At the ML-r²SCAN with HSE06's shift level, amorphous Sn18Sb7Ge10Se65 (remark: a learned potential made the glass; this method failed a lab check) shows a predicted Tauc optical gap of 1.21 eV.

According to ML-r²SCAN+rVV10, Fm-3m Pd(100) on I4/m Ba2CaWO6(110) (remark: this method failed a lab check) has a work of separation of 1.39 J/m2.

According to ML-r²SCAN+U, SbRa4O8 (No. 12) has a shear modulus of elasticity of 29.6 GPa.

According to ML-HSE, C14H8O2N2Br2 (P-1) has a predicted E_g of 3.24 eV.

According to an ML model of a dielectric-dependent hybrid with spin–orbit coupling, the SrGeO3/CaTiO3 interface, pseudomorphic on SrTiO3(001) (remark: this method failed a lab check) has a conduction band offset of CaTiO3 with respect to SrGeO3 of 1.69 eV.

At the ML-HSE level, MgV3Si2O8 (No. 166) shows a predicted E_g of 3.37 eV.

According to ML-r²SCAN, the (112) face of ZrNiAl2 (No. 63) has a γ_surf of 1.94 J/m2.

At the ML-r²SCAN+rVV10 level, the (100) face of C13H18BF4NO2 (No. 4) shows a γ_surf of 0.10 J/m2.